Predictions of a model fitted to DFT for known or invented materials (not simulated directly)

- Sb [R-3m], dilute S solute: ML-r2SCAN+rVV10 solution energy relative to the elemental solute 0.23 eV